Output of a DFT surrogate for real and hypothetical materials (not simulated directly).

At the ML-DFT-r2SCAN level, Y5O4F7 (C2) shows a formation energy of -3.92 eV/atom. According to ML-r2SCAN+rVV10, PbAl2S4 (P-6) has a formation energy of -1.09 eV/atom.